# Machine-learning estimates for possibly hypothetical materials (not first-principles results)

When a silicon-site vacancy (V_Si) in cubic Si₉As₂P₄Se₉ (Pn3̄, cubic) is calculated with ML-r²SCAN+rVV10 with HSE06 band edges (remark: further charges may be stable), the (0/1-) charge transition level above the VBM is 1.17 eV.

We ran ML-HSE06 hybrid DFT on the monoclinic Sr₃B₂Te₆(110) surface (C2/c, monoclinic) (from the bulk band edges) and found that its ionization energy is 4.95 eV.

We ran ML-r2SCAN meta-GGA on the rhombohedral Na₃Ag₂Te₆Pd₄Se₃(101̄4) surface (R3̄m, rhombohedral) and found that its r2SCAN-calculated adsorption energy E_ads for CO is -0.71 eV.

When triclinic BaLaPbTaO₆ (P1̄, triclinic) is calculated with ML-r²SCAN+U, the hole eff. mass is 1.79 m_e.

We ran ML-r²SCAN+rVV10 on CsThSe2Cl (P21/m) and found that its estimated band gap is 2.95 eV.

We ran ML-r²SCAN+rVV10 on glassy SiO₂–WO₃ (67 mol% SiO₂, 33 mol% WO₃) (remark: a learned potential made the glass) and found that its density is 3.54 g/cc.

When a neutral B vacancy in LuCo4B (P6/mmm) (B-rich) is calculated with ML-r2SCAN meta-GGA, the E_form is 1.62 eV.

We ran ML-r2SCAN meta-GGA on tetragonal Sr₃V₄Au₃ (I4₁/a, tetragonal) and found that its formation enthalpy is -0.22 eV per atom.

We ran ML-r²SCAN with hybrid band edges on a-Sn₀.₇Ge₀.₃O₂ on top of 4H-SiC (remark: a learned potential made the glass; this method failed a lab check) and found that its electron injection barrier is -1.71 eV.

When the orthorhombic CaSe₂(100) surface (Pna2₁, orthorhombic) is calculated with ML-r2SCAN meta-GGA, the E_surf is 0.41 J m⁻².

When calcium vacancy (V_Ca) diffusion in orthorhombic CaGeN₂ (Pna2₁, orthorhombic) (ion charge: 2, path: the easiest) is calculated with ML-r²SCAN on a learned potential's paths, the diffusion energy barrier is 0.78 eV.

We ran ML-r2SCAN meta-GGA on amorphous As50Si20Al30 (remark: a learned potential made the glass) and found that its static relative permittivity is 13.1.

We ran ML-r²SCAN+rVV10 on glassy ZrO₂–SiO₂–SrO (60 mol% ZrO₂, 22 mol% SiO₂, 18 mol% SrO) (remark: a learned potential made the glass) and found that its density is 4.58 g/cc.

When trigonal Ta₃SeIBr₆ (P3m1, trigonal) is calculated with ML-HSE06 hybrid DFT, the estimated band gap is 1.51 eV.

When single-layer zirconium nitride chloride in contact with cadmium(0001) is calculated with ML-r²SCAN+rVV10, the unrelaxed work of adhesion is 0.36 J m⁻².

When glassy In₂O₃–SnO₂–ZnO–Ga₂O₃ (44.1 mol% In₂O₃, 35.3 mol% SnO₂, 17.6 mol% ZnO, 2.9 mol% Ga₂O₃) is calculated with ML-r²SCAN+rVV10 (remark: a learned potential made the glass), the E-modulus is 112 GPa.

When cubic In₈SbAs₇ (F4̄3m, cubic) is calculated with ML-r2SCAN meta-GGA, the average linear thermal expansion coefficient at 300 K is 5.7 ppm/°C.

When the monoclinic NaB₄C₂N₃(100) surface (C2/c, monoclinic) is calculated with ML-r2SCAN meta-GGA, the ionization energy is 2.00 eV.

When tetragonal CaFeTaAs₂ (I4̄m2, tetragonal) is calculated with ML-r2SCAN meta-GGA, the formation enthalpy is -0.63 eV per atom.

We ran ML-r²SCAN with HSE06's shift on glassy CaO–WO₃ (66 mol% CaO, 34 mol% WO₃) (remark: a learned potential made the glass; this method failed a lab check) and found that its estimated Tauc gap energy ET is 4.58 eV.

When a β′-NbRu(101)/orthorhombic zinc silicon nitride (120) stack is calculated with ML-r²SCAN+rVV10 with HSE06 band edges (remark: this method failed a lab check), the electron injection barrier is 2.25 eV.

When orthorhombic PtIrBr₇ (C222₁, orthorhombic) is calculated with ML-r²SCAN+rVV10, the rigidity modulus is 9.9 GPa.

When the magnesium titanate (101̄4)/titanium(0001) interface is calculated with ML-r²SCAN+rVV10 with HSE06 band edges, the electron injection barrier is 0.75 eV.

When monoclinic Bi₃ScO₆ (P2₁/c, monoclinic) is calculated with ML-HSE06 hybrid DFT, the estimated band gap is 3.33 eV.